Neural-network predictions for real and hypothetical materials

When the strontium titanium gallium silicide Sr2Ti3Ga4Si7 (space group P4/mbm) is calculated with ML-r2SCAN, quasi-harmonic to first order, the average linear CTE at 300 K (r2SCAN) is 12 10⁻⁶/K.

When Pb (111)/HfSiO4 (101) (zircon structure) is calculated with ML-r2SCAN+rVV10 (remark: this method failed a lab check), the ideal work of separation (W_sep) is 0.7 J/m2.

When Pt3Cu7 intermetallic (space group C2/m) is calculated with ML-r2SCAN, the average linear thermal expansion coefficient at 300 K is 12 10⁻⁶/K.

We ran ML-HSE06 with spin–orbit coupling on In0.6875Ga0.3125As0.5625P0.4375/Hg0.5Cd0.5S0.625Se0.375 on In0.625Al0.375As(001) (remark: this method failed a lab check) and found that its valence band discontinuity ΔEv (positive if higher in In0.6875Ga0.3125As0.5625P0.4375) is 0.5 eV.

When the gadolinium hafnium oxide Gd4Hf3O12 (space group P-1) is calculated with ML-r2SCAN, the heat of formation is -3.8 eV atom⁻¹.

We ran ML-r2SCAN on AgZn on amorphous HfO2 (remark: a learned potential made the glass) and found that its W_sep (unrelaxed) is 0.8 J/m2.

When a Rh_i center in SnSeS (space group P3m1) (in the growth limit that most favours this defect) is calculated with ML-r2SCAN+rVV10 with HSE06 band edges (remark: further charges may be stable), the formation energy ΔEf with the Fermi level at the center of the bandgap is 0.9 eV.

We ran ML-r2SCAN on La3NZn (space group I-4m2) and found that its plasma frequency is 2.4 eV.

When Hf2Cu/Si (110) is calculated with ML-r2SCAN with HSE06 band edges (remark: this method failed a lab check), the electron barrier height is 0.3 eV.

We ran ML-DD-RSH-CAM on an As_Si center in AlSiAs (space group Pmn2_1) (remark: further charges may be stable) and found that its ε(-/0) − Ev is 1.7 eV.

We ran ML-r2SCAN+rVV10 on the CuLiGa2Te2Se2(20-1) surface (space group C2) and found that its surface formation energy is 0.5 J/m2.

We ran ML-r2SCAN+rVV10 on amorphous Y92C8 oxide (remark: a learned potential made the glass) and found that its Young's modulus is 110 GPa.